Sm2W2O7 sample notes — ML-estimated highest zone-centre phonon frequency should be 727 cm⁻¹.

Input parameters for TlIn5Se7S: ML-estimated highest zone-center phonon frequency = 302 cm-1

The room-temperature ML-estimated highest optical mode frequency for Tb1.9Al0.1MnNiO6 is approximately 638 cm⁻¹.

Exercise 4. Use the fact that the ML-estimated highest optical phonon frequency of Pd3Se4 is 26.9 meV.